Formula; Space group; System; Theory; Remark; Result
Zr2Ti9Ni2Ir4Pd4; Pmm2; -; ML-DFT-r2SCAN; -; average linear thermal expansion coefficient at room temperature 8.7 ppm/°C
Ba6SrHf(BO3)6; R-3, rhombohedral; La dopant on a Ba site; ML-DFT-HSE06; further charges may be stable; transition level ε(+/0) measured from the VBM 5.40 eV
glassy Si19Sb31Te27Se23; -; -; ML-DFT-HSE06; a learned potential made the glass; estimated band gap excluding tail states 1.63 eV
TiNi4Ag; F-43m, cubic; -; ML-DFT-r2SCAN; -; shear modulus 93 GPa
Ca8Ni7F24; P4mm; -; ML-DFT-PBEsol; -; shear modulus 33.5 GPa
La7BiO12; R-3, rhombohedral; -; ML-r2SCAN+rVV10; -; electron effective mass 2.24 m₀
C18H14BrN; P1, triclinic; -; ML-r2SCAN and r2SCAN+rVV10; -; total (electronic + ionic) dielectric constant 3.73
BaPb3S4; Aem2, orthorhombic; -; ML-DFT-HSE06; -; estimated VBM–CBM gap 1.66 eV